Task: estimate the ML-r²SCAN+rVV10 result for Rb3NbO2S2 (No. 42).
Answer: energy of formation -1.96 eV per atom

Q: What does ML-r2SCAN give for NaGeP (P63mc)?
A: The energy of formation is -0.36 eV per atom.

Task: estimate the ML-r²SCAN and r²SCAN+rVV10 result for ArSe2 (No. 4).
Answer: static permittivity 7.1

Task: estimate the ML-r²SCAN with HSE06 band edges result for a Zr monovacancy (V_Zr) in yttrium zirconate (Y2Zr2O7) (No. 227) (in the growth environment that most promotes this defect) (remark: further charges may be stable).
Answer: formation energy with Fermi level in mid gap 2.95 eV

Task: estimate the ML-r²SCAN and r²SCAN+rVV10 result for CoSiSe (P21/c).
Answer: static permittivity 29.6

Task: estimate the ML-r²SCAN+rVV10 result for (ZrO2)0.942(Al2O3)0.037(Ta2O5)0.021 glass (remark: a learned potential made the glass).
Answer: density 5.53 g/cm³

Q: What does ML-r²SCAN+rVV10 give for the interface between Pb (111) and LaOBr (001) (matlockite type) (remark: this method failed a lab check)?
A: The work of separation is 0.24 J/m².

Task: estimate the ML-DD-RSH-CAM result for a substitutional N impurity at the Se site (N_Se) in ZnBe2Se3 (No. 5) (remark: further charges may be stable).
Answer: transition level above valence band (+1/0) 0.07 eV

Task: estimate the ML-r2SCAN result for Ga4ZnSi (P6/mmm).
Answer: shear modulus 12.7 GPa

Q: What does ML-PBEsol give for Ta5Hf3Ag8 (Pm-3m)?
A: The estimated band gap is 0.00 eV.

Task: estimate the ML-r²SCAN+rVV10 result for C14H13GdClF2N3O (No. 2).
Answer: mean electron mass 9.1 electron masses

Task: estimate the ML-r2SCAN result for Ta6Te5Mo2P2N4 (P3m1).
Answer: bulk modulus 64 GPa

Q: What does ML-r²SCAN with HSE06 band edges give for a substitutional Sb impurity at the Sn site (Sb_Sn) in stannite Cu2BeSnS4 (remark: further charges may be stable)?
A: The transition level above valence band (0/-1) is 0.89 eV.

Task: estimate the ML-HSE06 with spin–orbit coupling result for the interface of Ga0.6875In0.3125As with Hg0.5Zn0.5S0.875Se0.125 grown on InAs0.375P0.625(001) (remark: this method failed a lab check).
Answer: hole barrier from the first layer into the second 0.74 eV

Q: What does ML-r2SCAN give for In3AsS3 (Pmn21)?
A: The electronic permittivity by r2SCAN is 6.65.

Q: What does ML-r²SCAN+U give for Co3SnO4 (No. 215)?
A: The bulk modulus is 103 GPa.

Task: estimate the ML-r²SCAN+rVV10 result for (HfO2)0.598(SiO2)0.371(Ta2O5)0.031 glass (remark: a learned potential made the glass).
Answer: formation energy -3.37 eV/atom

Q: What does ML-HSE06 give for Ba8RhP3Br4 (R-3m)?
A: The estimated band gap is 2.05 eV.

Q: What does ML-r²SCAN+D3 give for Ga14Ge6As24Te31S25 glass (at.%) (remark: a learned potential made the glass)?
A: The formation energy is -0.17 eV/atom.

Task: estimate the ML-r²SCAN+U result for VMoCl6 (R-3) (at 300 K).
Answer: isotopically pure lattice thermal conductivity 3.7 W/(m K)

Task: estimate the ML-r²SCAN+rVV10 with HSE06 band edges result for Cu3NbS4 (100) (P-43m) covered by CsPbBr3 (110) (Pm-3m).
Answer: valence offset (film less substrate) 0.65 eV

Q: What does ML-r2SCAN give for the (0001) surface plane of MnPdSn (No. 194)?
A: The surface energy is 0.92 J/m².

Q: What does ML-r2SCAN give for crystalline Ni3Ti on amorphous HfSiO4 (remark: a learned potential made the glass)?
A: The unrelaxed work of separation is 2.29 J/m².

Task: estimate the ML-r2SCAN result for Ba3La2MoO9 (No. 164).
Answer: shear modulus 42.6 GPa